Q: What does ML-r2SCAN meta-GGA give for Cs2Cu2Sn11Se2S12 [P-1]?
A: The m_h* is 1.61 m_0.

Task: estimate the ML-r2SCAN+U+rVV10 result for tetragonal Cl5 I2 Mn2 Rb3 [I4/mmm].
Answer: m_h* 3.3 m_0